Surrogate-model predictions for known or invented materials:

Within ML-DFT (r2SCAN), La3Y2Pb3 in P63/mcm is found to have a Pugh's ratio B/G of 1.64. BeGeP in C2/m was studied in ML-DFT (r2SCAN), where its Pugh's ratio B/G equals 1.34. Within ML-DFT (r2SCAN), Ir3Nb7B8 in P6/mmm is found to have a Pugh's ratio B/G of 1.76. Ca2ErCu2GaO7 in Ima2 was studied in ML-DFT (r2SCAN), where its Pugh's ratio B/G equals 2.03.